Machine-learning estimates, not calculations

estimated r2SCAN+rVV10 gives bcc Mo(110) on top of rhombohedral B(10-11) (remark: this method failed a lab check: work of separation) a work of separation (WoS) of 4.51 J m-2.
estimated r2SCAN+rVV10 predicts that orthorhombic AuSn4(010) on top of orthorhombic YGe(010) has a work of separation (WoS) of 1.67 J m-2.
estimated r2SCAN+rVV10 gives CsCl-type YbIn(111) on top of monoclinic LaNbO4(010) (remark: this method failed a lab check: work of separation) a work of separation (WoS) of 0.95 J m-2.
estimated r2SCAN+rVV10 gives cubic FeNi3(111) on top of cubic Ni3Ge(100) a work of separation (WoS) of 4.76 J m-2.
estimated r2SCAN+rVV10 gives antiperovskite Sr3BiN(110) on top of monoclinic ScTaO4(110) a work of separation (WoS) of 1.28 J m-2.
estimated r2SCAN+rVV10 predicts that cubic FeSi(100) on top of tetragonal Ba2ZrO4(001) has a work of separation (WoS) of 1.98 J m-2.
estimated r2SCAN+rVV10 gives tetragonal Ta2Ni(110) on top of MAX-phase V2GaC(0001) a work of separation (WoS) of 5.64 J m-2.
estimated r2SCAN+rVV10 gives C2/m Al2O3(100) on I-42m Cu2CdSnS4(001) a work of separation (WoS) of 0.4 J m-2.